Surrogate-model predictions

[ML-predicted HSE06] fluorite CaF2, N in place of one F atom next to a missing F atom (remark: shallow levels aren't counted): position of the +4/+3 level above the VBM = 1.42 eV